Learned estimates of DFT results for known or invented materials (not first-principles results):

| Formula | Method | Remark | Result |
|---|---|---|---|
| P4/nmm WO₃(001)/Pnma YAlO₃(100) stack, coincidence cell 2 | ML-r2SCAN+rVV10 with HSE06 band edges | - | VBO (WO₃ − YAlO₃) -0.66 eV |
| In(101)/1L α-In₂Se₃ (tetrahedral In down) contact | ML-r2SCAN+rVV10 with HSE06 band edges | this method failed a lab check | n-type Schottky barrier 0.15 eV |